# Approximate values from a learned model for real and hypothetical materials

[an ML model of a dielectric-dependent hybrid with spin–orbit coupling] β-Al₁.₂₅In₀.₂₅Ga₀.₅O₃/β-In₀.₂₅Al₀.₇₅GaO₃ heterojunction (substrate: β-Al₁.₂₅Ga₀.₇₅O₃(010)) (remark: this method failed a lab check): valence band discontinuity ΔEv (positive if higher in β-Al₁.₂₅In₀.₂₅Ga₀.₅O₃) = -0.18 eV
[ML-r²SCAN+rVV10] PdAg₂TlYBrCl₁₀ (P1̄): formation energy per atom = -1.20 eV per atom
[ML-r²SCAN] NbBiO₃(102) surface (Pnma): work function φ = 3.50 eV
[ML-r²SCAN] melt-quenched amorphous Y–Zn–O–N (33.8 at.% Y, 11.2 at.% Zn, 41.2 at.% O and 13.8 at.% N) (remark: a learned potential made the glass): low-frequency dielectric constant = 19.4
[ML-r²SCAN+rVV10 with HSE06 band edges] Fm-3m TaN(100) on P41212 TeO2(101) (remark: this method failed a lab check): barrier height ΦBn = 1.23 eV
[ML-r²SCAN] Ca4ReNiN5 (Amm2), (011) surface: surface energy per unit area = 1.05 J m⁻²
[ML-HSE06] TlCaSiO₄F (C2/c), antisite O on the F sublattice (O_F) (remark: further charges may be stable): acceptor ionization energy (0/-) = 1.56 eV
[ML-r²SCAN+rVV10] SnAl₃LiSb₂ (Imm2): modulus of elasticity in shear = 30.2 GPa
[ML-r²SCAN] ZnPd₂Mg₃ (P4/mmm): formation energy per atom = -0.52 eV per atom
[ML-r²SCAN] HfTi2N3 (C2/c): electron-phonon resistivity at 300 K = 28.1 μΩ cm
[ML-r²SCAN] Pt (P6₃/mmc), Ge at infinite dilution: solution energy referenced to the solute's elemental chemical potential = -0.81 eV
[ML-HSE06] K₂Ru(NO)(NO₂)₄(OH)·2H₂O (C2/m): estimated energy band gap = 3.74 eV
[ML-r²SCAN on a learned potential's paths] DyO (Fm3̄m), O interstitial migration, path: the easiest: migration barrier = 0.92 eV
[ML-r²SCAN+rVV10] AgGaTe₂(101) (I4̄2d)/Nb₂O₅(100) (C2/c) (remark: this method failed a lab check): ideal work of separation = 0.35 J m⁻²
[ML-r²SCAN+rVV10] In(101) deposited on V-terminated aluminium diboride-structured VB₂(0001) (remark: this method failed a lab check): ideal work of separation = 3.23 J m⁻²
[ML-HSE06] La₃LiTe₃H₄ (P1̄): estimated energy band gap = 2.11 eV
[ML-r²SCAN] Sr₆Ce₂PW₂N₁₂ (P1̄): estimated energy band gap = 0.39 eV
[an ML model of a dielectric-dependent hybrid with spin–orbit coupling] La0.5Bi0.5ScO3/PbSnO3 on BaTi0.25Ge0.75O3(001) (remark: this method failed a lab check): conduction band discontinuity ΔEc (positive if higher in PbSnO₃) = -1.01 eV
[ML-HSE06] melt-quenched amorphous Si–Mg–Sc–O (28.1 at.% Si, 5.7 at.% Mg, 1.8 at.% Sc and 64.5 at.% O) (remark: a learned potential made the glass): estimated Eg including tail states = 5.69 eV
[ML-r²SCAN] YGaSi (P4/mbm), Ga and Si on each other's sites, charge: 0: site-exchange energy for two neighboring atoms = 0.43 eV
[ML-r²SCAN with HSE06 band edges] B1 MgO, F incorporated on the O sublattice (F_O), in the growth that favours it most (remark: further charges may be stable): energy of defect formation with the Fermi level at the gap centre = -0.53 eV
[ML-r²SCAN] V₂Sb₄O₁₅ (P4₁2₁2): r2SCAN high-frequency relative permittivity = 4.05
[ML-r²SCAN] Nb₂SrBa₃O₉(101̄1) surface (P3̄m1): surface energy per unit area = 0.88 J m⁻²
[ML-r²SCAN with HSE06 band edges] AlAs (F4̄3m), O incorporated on the As sublattice (O_As) (remark: further charges may be stable): ε(+/0) − Ev = 0.88 eV